Learned estimates of DFT results for materials that may not exist (not simulated directly)

crystal; symmetry; system; method; remark; result
junction between In0.5625Al0.4375As0.4375P0.5625 and In0.25Al0.75As0.6875Sb0.3125 grown on GaAs(001); -; -; ML-HSE06+SOC; this method failed a lab check; electron barrier from the first layer into the second -0.11 eV
Ag2 Cs4 Te3; Pm; -; ML-r2SCAN+rVV10; -; estimated band gap 1.61 eV
melt-quenched amorphous (Ta2O5)0.439(SiO2)0.374(TiO2)0.187; -; -; ML-r2SCAN+rVV10; a learned potential made the glass; Young's modulus 84 GPa
ScN(100)/tetragonal CuGaO2(101) junction; -; -; ML-r2SCAN+rVV10 with HSE06 band edges; -; valence offset (film less substrate) 0.56 eV
VNi2Ga on 3C-SiC(001); -; -; ML-r²SCAN; -; interface energy 1.44 J/m²
Fm-3m ThSe(100) on Pm-3m YMg(110); -; -; ML-r2SCAN+rVV10; this method failed a lab check; work of separation 1.48 J/m²
RbK5O3; C2/m; -; ML-r2SCAN+rVV10; -; formation energy -1.12 eV/atom
Cu2PbGeS4; Ama2; (100) surface; ML-r²SCAN; -; ionization energy 4.82 eV
Er3 S6 Sc5 Te6; Ima2; -; ML-r2SCAN+rVV10; -; shear modulus 29.6 GPa
Si0.0625Ge0.9375/Si0.6875Ge0.3125 on Si0.75Ge0.25(001); -; -; ML-HSE06+SOC; this method failed a lab check; electron barrier from the first layer into the second -0.27 eV
CuC4NH3I (11-1); P-1; -; ML-r²SCAN; -; ionization energy 4.77 eV
Mg2SiTe4; I-42m; -; ML-r2SCAN+rVV10; without LO-TO splitting; highest zone-center phonon frequency 353 cm-1